Surrogate-model predictions

## interface between NiAl (110) and Si₃N₄ (0001) (β-silicon nitride structure)
estimated r2SCAN+rVV10 results
remark: this method failed its lab check
work of separation: 2.1 J/m²

## hexagonal Be (0001) deposited on rhombohedral NaHF₂ (01-12)
estimated r2SCAN+rVV10 results
remark: this method failed a lab check: work of separation
work of separation: 0.3 J/m²

## hexagonal Ru (10-10) deposited on hexagonal AlTi₄N₃ (0001)
estimated r2SCAN+rVV10 results
work of separation: 6.2 J/m²

## cubic PtIn₂ (111) deposited on cubic CaF₂ (110)
estimated r2SCAN+rVV10 results
remark: this method failed a lab check: work of separation
work of separation: 0.6 J/m²

## SiO₂ (100) [I-42d] deposited on monoclinic Cu₂SiS₃ (010)
estimated r2SCAN+rVV10 results
work of separation: 1.7 J/m²

## orthorhombic SrIn₂O₄ (001) deposited on orthorhombic SrY₂O₄ (001)
estimated r2SCAN+rVV10 results
work of separation: 2.5 J/m²

## cubic LaH₂ (111) deposited on cubic CaF₂ (111)
estimated r2SCAN+rVV10 results
remark: this method failed a lab check: work of separation
work of separation: 1 J/m²

## cubic Cu₃Au (110) deposited on monoclinic MoO₂ (10-1)
estimated r2SCAN+rVV10 results
work of separation: 1.3 J/m²